compound & space group & system & method & formation energy [eV] \\
\hline
Tl$_{2}$HgSiTe$_{4}$ & I-42m & neutral Te vacancy, Te-rich limit & ML-r2SCAN & 1.31 \\